Note: every value here is a machine-learned estimate of the named method's result; none was calculated or measured. Some random noise has been added.

Within ML-estimated r2SCAN, the segregation energy (minimum dopant energy over interface sites minus its energy within the semiconductor) for the Mo interstitial located at the Si(001)/ScGe boundary (remark: an idealized interface) comes to -2.8 eV.
Turning to a single N interstitial sitting between the YPd3 (relaxed from COD 1522384) film and the Si(001) surface (remark: an idealized interface), the ML-estimated r2SCAN dopant segregation energy amounts to -2.84 eV.
Modelling Bi at a site normally held by Si at the junction of Sc5Sn3 and Si(001) (remark: an idealized interface) with ML-estimated r2SCAN, one finds that the segregation energy (minimum dopant energy over interface sites minus its energy within the semiconductor) is -1.2 eV.
The ML-estimated r2SCAN value of the best-site segregation energy (interface minus semiconductor interior) for one Be atom in place of a host Si atom located at the SiGe(110)/Hf5Si3 boundary (remark: an idealized interface) is -1.6 eV.
The ML-estimated r2SCAN data give the dopant segregation energy (positive if the dopant prefers the semiconductor interior to every interface site) for Te on a host lattice site at the buried interface of Sr (fcc)-covered Si(111) (remark: an idealized interface) as -1.8 eV.
Modelling Al occupying one Ge site where Ir meets Ge(001) (remark: an idealized interface) with ML-estimated r2SCAN, one finds that the dopant segregation energy is -1.1 eV.
ML-estimated r2SCAN puts the segregation energy (energy change on moving the dopant from inside the semiconductor to its most stable interface site) for a single As atom replacing Si at the interface of ScB2 (relaxed from COD 1510831) on Si(001) (remark: an idealized interface) at -1.40 eV.
Here the dopant segregation energy (positive if the dopant prefers the semiconductor interior to every interface site) for In at a site normally held by Si at the boundary between Si(110) and a film of Al (remark: an idealized interface) is given by ML-estimated r2SCAN as -1.4 eV.
Property: dopant segregation energy; system: one C atom in place of a host Ge atom where amorphous La2O3 meets Ge(001) (remark: an idealized interface; a learned potential made the glass); ML-estimated r2SCAN value: about -1.5 eV.
The table lists the ML-estimated r2SCAN segregation energy (negative when the best interface site is more stable than a site inside the semiconductor) for an extra W atom between lattice sites at the Si(001) face beneath a layer of Pt2Sn3 (remark: an idealized interface) as about -2.10 eV.
Evaluating the dopant segregation energy for a single B atom replacing Ge at the TaMoN/Ge(001) interface (remark: an idealized interface) with ML-estimated r2SCAN gives -0.5 eV.
